Machine-learning estimates, not calculations

{"formula": "Zr5Te4(100) (I4/m)/Ir2Si(001) (Pnma) stack", "xc": "ML-r2SCAN+rVV10", "separation work [J/m^2]": 1.69}